# Predictions of a model fitted to DFT for possibly hypothetical materials (not first-principles results)

We ran ML-r2SCAN+U and HSE06 on V6Ni3GeW2O24 [P2/m] and found that its low-frequency dielectric constant is 19.0.
When SnTeS<sub>4</sub> [C2/m, #12] is calculated with ML-r2SCAN and r2SCAN+rVV10, the low-frequency dielectric constant is 44.1.
We ran ML-DFT (r2SCAN) on Au<sub>3</sub>BiSe<sub>6</sub> [C2/m, #12] and found that its low-frequency dielectric constant is 31.0.
When AgLaTe<sub>2</sub> [P-42<sub>1</sub>m, #113] is calculated with ML-DFT (r2SCAN), the low-frequency dielectric constant is 17.7.
When BaGeTeO6 [P312] is calculated with ML-DFT (r2SCAN), the low-frequency dielectric constant is 9.5.
We ran ML-r2SCAN and r2SCAN+rVV10 on BeZnSi<sub>2</sub>N<sub>4</sub> [Pc, #7] and found that its low-frequency dielectric constant is 8.8.
We ran ML-hybrid DFT (HSE06) on Mg(OH)F [R-3m] and found that its low-frequency dielectric constant is 5.81.
We ran ML-r2SCAN and r2SCAN+rVV10 on K2Rb2Co3Se6 [Pm] and found that its low-frequency dielectric constant is 9.6.
We ran ML-DFT (r2SCAN) on SnAgLa<sub>3</sub>S<sub>7</sub> [P6<sub>3</sub>, #173] and found that its low-frequency dielectric constant is 16.6.
When PdMgO<sub>3</sub> [P4mm, #99] is calculated with ML-DFT (r2SCAN), the low-frequency dielectric constant is 12.9.
When Al<sub>2</sub>CdSeS<sub>3</sub> [P1, #1] is calculated with ML-r2SCAN and r2SCAN+rVV10, the low-frequency dielectric constant is 7.7.
When sodium manganese(III) oxide [C2/m, #12] is calculated with ML-r2SCAN+U and HSE06, the low-frequency dielectric constant is 9.8.
We ran ML-HSEsol on CaPbTi2Se2S4 [Pmn21] and found that its low-frequency dielectric constant is 91.
We ran ML-r2SCAN+U and HSE06 on Bi<sub>3</sub>Y<sub>12</sub>SbO<sub>28</sub> [C2/m, #12] and found that its low-frequency dielectric constant is 16.1.
We ran ML-r2SCAN+U and HSE06 on RuSiO<sub>5</sub> [C2/m, #12] and found that its low-frequency dielectric constant is 10.9.